# Machine-learning estimates for known or invented materials (not simulated directly)

When TiO2-terminated SrTiO3(001) covered by V(110) is calculated with ML-r2SCAN+rVV10 (remark: this method failed a lab check), the separation work is 2.98 J/m2. When Sb(0001) on PdCoO2(01−11) (delafossite structure) is calculated with ML-r2SCAN+rVV10 (remark: this method failed a lab check), the separation work is 1.11 J/m2. When Sn-terminated CaSnO3(010) covered by Ta(110) is calculated with ML-r2SCAN+rVV10 (remark: this method failed a lab check), the separation work is 3.95 J/m2. When Sn-terminated Zr2SnC(0001) covered by Al3Sc(111) is calculated with ML-r2SCAN+rVV10 (remark: this method failed a lab check), the separation work is 2.05 J/m2. We ran ML-r2SCAN+rVV10 on CaWO4(001) covered by Nb(110) (remark: this method failed a lab check) and found that its separation work is 1.79 J/m2. When Sr2TiO4(001) covered by Cu3Au(111) is calculated with ML-r2SCAN+rVV10 (remark: this method failed a lab check), the separation work is 0.93 J/m2. We ran ML-r2SCAN+rVV10 on Pt(001) on Si-ended RuSi(111) (caesium chloride structure) (remark: this method failed a lab check) and found that its separation work is 4.18 J/m2. We ran ML-r2SCAN+rVV10 on LaAlO3(10−14) covered by Al(001) (remark: this method failed a lab check) and found that its separation work is 1.25 J/m2. We ran ML-r2SCAN+rVV10 on Mo2C(101) covered by Ru(0001) (remark: this method failed a lab check) and found that its separation work is 4.55 J/m2. We ran ML-r2SCAN+rVV10 on Ta2Si(112) covered by Pt3Sn(111) (remark: this method failed a lab check) and found that its separation work is 4.11 J/m2. We ran ML-r2SCAN+rVV10 on layered boron nitride-type BN(0001) covered by Ir(111) (remark: this method failed a lab check) and found that its separation work is 0.52 J/m2. When La(111) on TiO2(101) (anatase structure) is calculated with ML-r2SCAN+rVV10 (remark: this method failed a lab check), the separation work is 2.12 J/m2. We ran ML-r2SCAN+rVV10 on KCl(001) covered by Au(001) (remark: this method failed a lab check) and found that its separation work is 0.41 J/m2. When W-terminated W2B(001) covered by Co(0001) is calculated with ML-r2SCAN+rVV10 (remark: this method failed a lab check), the separation work is 5.37 J/m2. When Al2SiO5(001) covered by Ag(111) is calculated with ML-r2SCAN+rVV10 (remark: this method failed a lab check), the separation work is 0.68 J/m2. We ran ML-r2SCAN+rVV10 on RuAl(110) on Nb2O5(111) (B-type pentoxide structure) (remark: this method failed a lab check) and found that its separation work is 1.38 J/m2.